These calculated values have been blurred a little, so none is exact

approximate HSE06 gives a complex of the V_O defect and substitutional Ba on the Hf site at nearest-neighbour separation in m-HfO2 (remark: at or just beyond a band edge in HSE06) a -3/-4 level, VBM-referenced of 5.99 eV.